{"formula": "non-crystalline Hf0.59Zr0.28Zn0.13O1.87", "xc": "ML-r2SCAN", "remark": "a learned potential made the glass", "static dielectric constant ε_0": 20}
{"formula": "non-crystalline Hf0.77Mg0.18Ba0.05O1.77", "xc": "ML-r2SCAN", "remark": "a learned potential made the glass", "static dielectric constant ε_0": 18}
{"formula": "amorphous (Ga2O3)0.299(SiO2)0.611(Al2O3)0.09", "xc": "ML-r2SCAN", "remark": "a learned potential made the glass", "static dielectric constant ε_0": 6.8}
{"formula": "non-crystalline W0.48P0.28Sn0.15Ga0.09O2.575", "xc": "ML-r2SCAN", "remark": "a learned potential made the glass", "static dielectric constant ε_0": 8}
{"formula": "non-crystalline SiCaOxNy (Si:Ca = 68:32, O:N = 60:40)", "xc": "ML-r2SCAN", "remark": "a learned potential made the glass", "static dielectric constant ε_0": 9}
{"formula": "non-crystalline HfZrLaOxNy (Hf:Zr:La = 39:36:25, O:N = 85:15)", "xc": "ML-r2SCAN", "remark": "a learned potential made the glass", "static dielectric constant ε_0": 24}
{"formula": "non-crystalline SiSrOxNy (Si:Sr = 85:15, O:N = 66:34)", "xc": "ML-r2SCAN", "remark": "a learned potential made the glass", "static dielectric constant ε_0": 7.1}
{"formula": "non-crystalline Zn0.58Ge0.26Hf0.16O1.42", "xc": "ML-r2SCAN", "remark": "a learned potential made the glass", "static dielectric constant ε_0": 13}
{"formula": "non-crystalline Ta0.21Te0.12Se0.67", "xc": "ML-r2SCAN", "remark": "a learned potential made the glass", "static dielectric constant ε_0": 16}
{"formula": "non-crystalline Al0.59Bi0.26Si0.15O1.575", "xc": "ML-r2SCAN", "remark": "a learned potential made the glass", "static dielectric constant ε_0": 12}
{"formula": "non-crystalline Sn0.46Si0.28Hf0.26O2", "xc": "ML-r2SCAN", "remark": "a learned potential made the glass", "static dielectric constant ε_0": 12}
{"formula": "non-crystalline Pb0.78Te0.17Si0.05O1.22", "xc": "ML-r2SCAN", "remark": "a learned potential made the glass", "static dielectric constant ε_0": 19}